Machine-learning estimates, not calculations

When Sn on Hf's site next to a vacancy of Hf in HfO2 (Pca21) is calculated with ML-estimated HSE, the association energy for (Sn(Hf)-V(Hf))⁻⁴ from Sn(Hf)⁰ + V(Hf)⁻⁴ (positive = bound) is 0.28 eV.
We ran ML-estimated r²SCAN on lanthanum hopping between interstitial positions in SiC (silicon carbide) (P6₃mc, hexagonal) (4H, q=+1) and found that its migration barrier is 2.08 eV.
When the hydrogen-nitrogen pair (Hᵢ–Nᵢ) in α-aluminum oxide is calculated with ML-predicted HSE, the association energy for (Hᵢ-Nᵢ)⁺³ from Hᵢ⁺¹ + Nᵢ⁺² (positive = bound) is -0.39 eV.
When niobium hopping between interstitial positions in GaN (gallium(III) nitride) (P6₃mc, hexagonal) (wurtzite, q=+3) is calculated with surrogate r²SCAN, the migration barrier is 1.63 eV.
We ran ML-predicted HSE on Se migration by the interstitial mechanism in AlN (P63mc) (wurtzite, charge +2) and found that its migration barrier is 1.72 eV.